Surrogate-model predictions

HfO2 (space group Pca21), complex of sulfur in place of one oxygen atom and a sodium interstitial
functional: ML-HSE06
defect-pair binding energy for S_O(-1) + Na_i(-1) → S_O–Na_i(-2): 0.49 eV

tetragonal ZrO2, In atom at an interstitial site in the +1 charge state
functional: ML-estimated r2SCAN
hopping barrier for long-range diffusion: 1.39 eV